Machine-learning estimates, not calculations

[ML-estimated r²SCAN+rVV10] orthorhombic YGe3 (001) deposited on cubic KZnF3 (100) (remark: this method failed a lab check: work of separation): work per unit area to separate the interface into two free surfaces = 1.03 J m-2
[ML-estimated r²SCAN+rVV10] orthorhombic CaAg (111) deposited on rhombohedral KBrO3 (11-20) (remark: this method failed a lab check: work of separation): work per unit area to separate the interface into two free surfaces = 1.7 J m-2
[ML-estimated r²SCAN+rVV10] cubic Mo3Ge (100) deposited on face-centered cubic Pb (100): work per unit area to separate the interface into two free surfaces = 2.34 J m-2
[ML-estimated r²SCAN+rVV10] Tl (0001) in contact with 4H-type SiC (10−10) (remark: this method failed its lab check): reversible work per unit area to separate the interface into two free surfaces = 1.56 J m-2
[ML-estimated r²SCAN+rVV10] Fm-3m Co2FeAl(100) on Im-3m Nb(110): work per unit area to separate the interface into two free surfaces = 5.23 J m-2
[ML-estimated r²SCAN+rVV10] cubic TaN (100) deposited on rhombohedral Ni3Se2 (10-11): work per unit area to separate the interface into two free surfaces = 1.56 J m-2
[ML-estimated r²SCAN+rVV10] cubic V3Sn (100) deposited on NaCl-type TmN (100) (remark: this method failed a lab check: work of separation): work per unit area to separate the interface into two free surfaces = 2.9 J m-2
[ML-estimated r²SCAN+rVV10] rhombohedral Ni3S2 (01-12) deposited on hexagonal HfB2 (0001): work per unit area to separate the interface into two free surfaces = 4.21 J m-2
[ML-estimated r²SCAN+rVV10] cubic Nb3Sn (110) deposited on hexagonal NiSb (10-10): work per unit area to separate the interface into two free surfaces = 3.56 J m-2
[ML-estimated r²SCAN+rVV10] B2 NdCd (111) deposited on tetragonal CoPt (101): work per unit area to separate the interface into two free surfaces = 3.41 J m-2
[ML-estimated r²SCAN+rVV10] I4/mcm W2B(101) on Pnma MoGe2(100): work per unit area to separate the interface into two free surfaces = 4.05 J m-2
[ML-estimated r²SCAN+rVV10] P63/mmc Sc2O2S(0001) on F-43m BeSe(111)A: work per unit area to separate the interface into two free surfaces = 1.83 J m-2
[ML-estimated r²SCAN+rVV10] Cccm SrGa2Te4(110) on Pbam Pb3O4(110): work per unit area to separate the interface into two free surfaces = 0.59 J m-2
[ML-estimated r²SCAN+rVV10] pyrite-type PdSb2 (111) deposited on hexagonal Hf2S (0001): work per unit area to separate the interface into two free surfaces = 3.44 J m-2
[ML-estimated r²SCAN+rVV10] hexagonal C (0001) deposited on B1 MgO (100) (remark: this method failed a lab check: work of separation): work per unit area to separate the interface into two free surfaces = 0.41 J m-2
[ML-estimated r²SCAN+rVV10] orthorhombic Ti6Ge5 (010) deposited on tetragonal YB4 (001): work per unit area to separate the interface into two free surfaces = 3.28 J m-2
[ML-estimated r²SCAN+rVV10] I41md TaP(101) on I4/mcm CoSn2(100): work per unit area to separate the interface into two free surfaces = 1.91 J m-2
[ML-estimated r²SCAN+rVV10] cubic TiC (100) deposited on cubic InSb (100) (remark: this method failed a lab check: work of separation): work per unit area to separate the interface into two free surfaces = 0.93 J m-2
[ML-estimated r²SCAN+rVV10] cubic ThN (111) deposited on fcc Cu (110): work per unit area to separate the interface into two free surfaces = 2.99 J m-2
[ML-estimated r²SCAN+rVV10] hexagonal TaSi2 (0001) deposited on tetragonal TiAl (101): work per unit area to separate the interface into two free surfaces = 4.45 J m-2
[ML-estimated r²SCAN+rVV10] orthorhombic ScSi (010) deposited on tetragonal ZnF2 (100) (remark: this method failed a lab check: work of separation): work per unit area to separate the interface into two free surfaces = 1.44 J m-2
[ML-estimated r²SCAN+rVV10] cubic CaO (100) deposited on tetragonal BaMoO4 (001): work per unit area to separate the interface into two free surfaces = 0.54 J m-2
[ML-estimated r²SCAN+rVV10] Zr(0001) on RuO2(101) (rutile structure) (remark: this method has passed no lab check, and failed one on pairs that react): reversible work per unit area to separate the interface into two free surfaces = 6.05 J m-2
[ML-estimated r²SCAN+rVV10] rhombohedral Bi2Se3 (0001) deposited on trigonal CaZn2As2 (0001): work per unit area to separate the interface into two free surfaces = 0.53 J m-2